# Learned estimates of DFT results for materials that may not exist

formula; symmetry; functional; elastic constant (C44) [GPa]
Te5Li4Sr3; P2_1/c; ML-r2SCAN+rVV10; 24.9